Machine-learning estimates, not calculations

ML-r2SCAN+rVV10 gives cubic NbN(100) on a Ti₈C₅(011̄2) substrate a work of separation W_sep of 4.27 J/m².
ML-r2SCAN+rVV10 gives YB₆(111) on a TbAs(100) substrate a work of separation W_sep of 1.1 J/m².
ML-r2SCAN+rVV10 gives TiAl(001) on a NiSb₂(010) substrate a work of separation W_sep of 3.34 J/m².
ML-r2SCAN+rVV10 gives Ti₆Ge₅(010) on a Ti₃SiC₂(0001) substrate a work of separation W_sep of 3.97 J/m².